- orthorhombic Cu6Ru5Ga (Immm): ML-r²SCAN ρ × λ (worst axis) 19.5 ×10⁻¹⁶ Ω m²
- tetragonal Ti10PdTe5 (I422): ML-r²SCAN ρ × λ (worst axis) 53 ×10⁻¹⁶ Ω m²
- Ni5Si2 (R3m): ML-r²SCAN ρ × λ (worst axis) 15.1 ×10⁻¹⁶ Ω m²
- tetragonal ScFe10Co5Be32 (P-4m2): ML-r²SCAN ρ × λ (worst axis) 22.2 ×10⁻¹⁶ Ω m²
- trigonal manganese diselenide (P-3m1): ML-r2SCAN+rVV10 ρ × λ (worst axis) 45.5 ×10⁻¹⁶ Ω m²
- orthorhombic La8Ge4Pd3Rh9 (Pmm2): ML-r²SCAN ρ × λ (worst axis) 66 ×10⁻¹⁶ Ω m²
- rhombohedral SrMgPt2Rh (R-3m): ML-r²SCAN ρ × λ (worst axis) 30.1 ×10⁻¹⁶ Ω m²
- triclinic TiVMoPd (P1): ML-r²SCAN ρ × λ (worst axis) 18.4 ×10⁻¹⁶ Ω m²
- triclinic Mg2ZnPPt2 (P-1): ML-r²SCAN ρ × λ (worst axis) 32.9 ×10⁻¹⁶ Ω m²
- Mg2AgIr4Zn (P4/mmm): ML-r²SCAN ρ × λ (worst axis) 10.0 ×10⁻¹⁶ Ω m²
- tetragonal GaSnBi2 (P4/mmm): ML-r2SCAN+rVV10 ρ × λ (worst axis) 9.5 ×10⁻¹⁶ Ω m²
- monoclinic AsPt5Se12 (C2/m): ML-r2SCAN+rVV10 ρ × λ (worst axis) 128 ×10⁻¹⁶ Ω m²